Machine-learning estimates, not calculations

When Ga on the Al site paired with substitutional La on the Al sublattice in α-Al2O3 is calculated with surrogate HSE06 (remark: shallow levels aren't counted), the +1/0 thermodynamic level below the CBM is 7.24 eV.
When a complex of Cl occupying one As site and the Al_B substitutional defect at nearest-neighbour separation in cubic BAs is calculated with estimated HSE06, the binding energy (positive if they attract) (between neutral defects) is 0.82 eV.
When the Mg_Ce-Sr_Ce complex in ceria (CeO2) is calculated with ML-predicted HSE06 (remark: shallow levels aren't counted), the 0/-1 level, VBM-referenced is 0.97 eV.
We ran surrogate HSE06 on a complex of B at a Hf site and P on the Hf site in zircon-type HfSiO4 (remark: shallow levels aren't counted) and found that its energy of the -2/-4 transition above the valence band top is 6.15 eV.
We ran estimated HSE06 on Ni migration by the vacancy mechanism in ZnSe (F-43m) (zinc-blende, on Zn's site, paired with a vacancy of Zn, charge -2) and found that its migration barrier is 1.39 eV.
When the Cu_i-N_i complex in monoclinic HfO2 (P21/c) is calculated with ML-HSE06, the pair binding energy at total charge +3 is -0.03 eV.
When the Li_i-Mn_i complex in β-Si3N4 is calculated with ML-HSE06 (remark: shallow levels aren't counted), the ε(-1/-2) − E_V is 5.64 eV.
When one Se atom in place of a host O atom adjacent to the O monovacancy in alpha-quartz GeO2 (P3121) is calculated with surrogate HSE06 (remark: shallow levels aren't counted), the transition level below conduction band (+2/0) is 2.83 eV.
When the As_N-Nb_Ga complex in wurtzite GaN is calculated with surrogate HSE06, the pair binding energy at total charge +1 is 0.36 eV.
We ran ML-predicted r2SCAN on the Ti interstitial in charge state +2 in C (diamond-cubic) and found that its hopping barrier for long-range diffusion is 2.15 eV.
We ran ML-r2SCAN on migration of interstitial aluminum in InGaAs2 (P-4m2) (ordered zinc-blende, charge +1) and found that its hopping barrier for long-range diffusion is 0.97 eV.
We ran surrogate HSE06 on Fe on W's site next to Ga on W's site in bulk 2H-WSe2 (remark: shallow levels aren't counted) and found that its ε(0/-1) referenced to the valence band edge is 0.29 eV.